Predictions of a model fitted to DFT (not simulated directly):

When a dilute Ru solute in Pt (space group Fm-3m) is calculated with ML-r2SCAN, the heat of solution from its element is -0.08 eV.